Estimates for ideal, clean interfaces

{"compound": "hexagonal tantalum disilicide (0001)/hexagonal potassium phosphide (0001) interface", "method": "estimated r2SCAN+rVV10", "remark": "this method failed a lab check: work of separation", "W_sep [J m-2]": 0.62}
{"compound": "titanium disilicide (010) (Fddd)/orthorhombic FeAl3Si2(110) interface", "method": "estimated r2SCAN+rVV10", "W_sep [J m-2]": 2.67}
{"compound": "Cmcm Pd3S(110) on P3121 BeF2(10-11)", "method": "estimated r2SCAN+rVV10", "remark": "this method failed a lab check: work of separation", "W_sep [J m-2]": 0.54}
{"compound": "B2 TmTl(111)/3C-Ag(110) interface", "method": "estimated r2SCAN+rVV10", "W_sep [J m-2]": 1.99}
{"compound": "tetragonal ditungsten boride (101)/face-centered cubic aluminum(111) interface", "method": "estimated r2SCAN+rVV10", "W_sep [J m-2]": 3.93}
{"compound": "orthorhombic FeAl3Si2(100)/hexagonal Ti2AlC(0001) interface", "method": "estimated r2SCAN+rVV10", "W_sep [J m-2]": 3.67}
{"compound": "hexagonal magnesium(0001)/cubic rubidium auride (100) interface", "method": "estimated r2SCAN+rVV10", "remark": "this method failed a lab check: work of separation", "W_sep [J m-2]": 1}
{"compound": "hexagonal beryllium(0001)/NaCl-type thorium monophosphide (100) interface", "method": "estimated r2SCAN+rVV10", "W_sep [J m-2]": 1.72}
{"compound": "MgCu2-type HfMo2(111)/orthorhombic platinum silicide (100) interface", "method": "estimated r2SCAN+rVV10", "W_sep [J m-2]": 4.62}
{"compound": "β-Co(110)/anti-ThCr2Si2-type Gd2BiO2(001) interface", "method": "estimated r2SCAN+rVV10", "W_sep [J m-2]": 2.87}
{"compound": "β-DyH2(111)/CaCu5-type YCo5(10-10) interface", "method": "estimated r2SCAN+rVV10", "W_sep [J m-2]": 2.61}
{"compound": "Pnma LaScO3(100) on Pm-3m CsPbCl3(110)", "method": "estimated r2SCAN+rVV10", "W_sep [J m-2]": 0.72}
{"compound": "MgCu2-type YPt2(100)/rhombohedral SrCeN2(10-14) interface", "method": "estimated r2SCAN+rVV10", "remark": "this method failed a lab check: work of separation", "W_sep [J m-2]": 2.15}
{"compound": "hexagonal hafnium diboride (11-20)/hexagonal potassium phosphide (10-10) interface", "method": "estimated r2SCAN+rVV10", "remark": "this method failed a lab check: work of separation", "W_sep [J m-2]": 1.43}
{"compound": "tetragonal BaZrN2(001)/rhombohedral germanium telluride (11-20) interface", "method": "estimated r2SCAN+rVV10", "W_sep [J m-2]": 0.59}
{"compound": "Fd-3m LaRh2(110) on I4/mmm TiAl3(112)", "method": "estimated r2SCAN+rVV10", "W_sep [J m-2]": 3.52}